InxGa1−xAs (x = 0.5)/In0.3125Al0.6875As0.875P0.125 on InP(001) by ML-HSE06 + SOC (remark: this method failed a lab check) → CBM of In0.3125Al0.6875As0.875P0.125 relative to In0.5Ga0.5As 0.79 eV